Estimated by a model fitted to DFT

formula & space group & system & theory & result \\
\hline
rutile TiO2 & P42/mnm & Sb on Ti's site next to interstitial K & ML-predicted HSE06 & energy lowering upon pairing, Sb_Ti(0) + K_i(+1) → Sb_Ti–K_i(+1) -0.05 eV \\
diamond cubic Si & Fd-3m & N at a site normally held by Si next to a single Fe interstitial & surrogate HSE06 & binding energy (positive if they attract) (N_Si(0) + Fe_i(0) → N_Si–Fe_i(0)) 1.31 eV \\
zinc-blende InP & - & As on In's site next to Mg on In's site & estimated HSE06 & binding energy (positive if they attract) (As_In(+1) + Mg_In(-1) → As_In–Mg_In(0)) 0.35 eV \\
zinc-blende GaAs & F-43m & Se atom occupying an As site next to substitutional Sn on the Ga sublattice & ML-predicted HSE06 & charge-conserving binding energy for Se_As(+1) + Sn_Ga(+1) → Se_As–Sn_Ga(+2) -0.48 eV \\